# Learned estimates of DFT results (not simulated directly)

Formula	Symmetry	Method	Vd
Ra5Al2S8	#64	ML-r2SCAN+rVV10 shifted to the HSE06 gap	20.9